Values estimated by a neural network for materials that may not exist (not calculations).

Crystal & Theory & Estimated first layer's gap [eV] \\
\hline
junction between ZnCdSe (43.75% Zn) and ZnCdS (31.25% Zn) on a (001) ZnSe substrate & ML-HSE06 + spin-orbit coupling & 1.6 \\